Within ML-DFT-r2SCAN, ErSc₆Cu₉Si₅Rh₃ [P222₁] is found to have a bulk modulus K of 135 GPa.